## Zr6NbN8 (space group Cmmm), neutral point defect V_Zr, Zr-rich limit
ML-DFT (r2SCAN) results
formation energy: 3.2 eV

## niobium (10-10) surface (space group P6/mmm)
ML-DFT (r2SCAN) results
electron work function: 3.9 eV

## CaV2O6 (space group C2/m), neutral Ca vacancy, Ca-rich
ML-DFT (r2SCAN) results
formation energy: 11.3 eV

## Cs2ThSe3 (space group C2/m)
ML-r2SCAN+rVV10 results
effective mass of holes: 2.3 m_e

## Ca2Ir3O8 (100) surface (space group C2/m)
ML-BEEF-vdW, on RPBE's structures results
H adsorption energy (BEEF-vdW): -0.4 eV

## Na2RuF6 (space group Fm-3m)
ML-hybrid DFT (HSE06) results
high-frequency relative permittivity: 2.1

## Ta2Mn6Nb8Al3V5 (space group P4mm)
ML-DFT (r2SCAN) results
electron-phonon resistivity at 300 K: 57 micro-ohm cm

## Sr2YCu2CoO7 (space group Fmmm)
ML-hybrid DFT (HSE06) results
high-frequency relative permittivity: 4.8

## CaMgZn2O4 (space group I-42m)
ML-hybrid DFT (HSE06) results
predicted energy band gap: 3.6 eV

## CdInGaS4 (space group I-4)
ML-hybrid DFT (HSE06) results
predicted energy band gap: 2.8 eV

## BeSc2SiN4 (space group Pc)
ML-DFT (r2SCAN) results
remark: without LO-TO splitting
highest optical phonon frequency at Γ: 862 cm^-1

## Sr5P2O8 (space group Pmn21)
ML-hybrid DFT (HSE06) results
ΔHf: -2.7 eV/atom